Estimated by a model fitted to DFT

cubic TmAu(100) deposited on tetragonal CuAl₂(211) by ML-estimated r2SCAN+rVV10 → work of interfacial separation 2.8 J/m^2
orthorhombic Cu₂GeTe₃(121) deposited on tetragonal Mo₅Si₃(101) by ML-estimated r2SCAN+rVV10 → work of interfacial separation 2.6 J/m^2
cubic ZrRh₃(111) deposited on cubic LaMg₂(111) by ML-estimated r2SCAN+rVV10 → work of interfacial separation 3.4 J/m^2
tetragonal FePt(001) deposited on tetragonal Cr₅B₃(101) by ML-estimated r2SCAN+rVV10 → work of interfacial separation 5.8 J/m^2
cubic HfRu(100) deposited on cubic PbS(100) by ML-estimated r2SCAN+rVV10 (remark: this method failed a lab check: work of separation) → work of interfacial separation 2.6 J/m^2
P63/mmc Ru(10-11) on P63/mcm Hf5Si3(10-10) by ML-estimated r2SCAN+rVV10 → work of interfacial separation 5.3 J/m^2
hexagonal TaSi₂(0001) deposited on rhombohedral Ca₂PI(0001) by ML-estimated r2SCAN+rVV10 (remark: this method failed a lab check: work of separation) → work of interfacial separation 0.4 J/m^2
cubic SiC₂N₄(110) deposited on chalcopyrite AgInTe₂(110) by ML-estimated r2SCAN+rVV10 → work of interfacial separation 0.3 J/m^2